Learned estimates of DFT results for real and hypothetical materials (not calculations):

ML-DD-RSH-CAM gives Mo on the Al site (Mo_Al) in Al4SbP3 in P-43m, #215 (remark: further charges may be stable) a (0/-1) charge transition level above the VBM of 1.5 eV. ML-RPBE gives a (100)-oriented surface of FeTeS in P2_13, #198 a RPBE ΔE_ads(*N) of 1.6 eV. ML-r²SCAN+U predicts that CoGeAsO6 in C2/c, #15 has a shear modulus G of 103 GPa. ML-HSE06 gives BaCuSbTe3 in P21/m a predicted band gap E_g of 1.1 eV.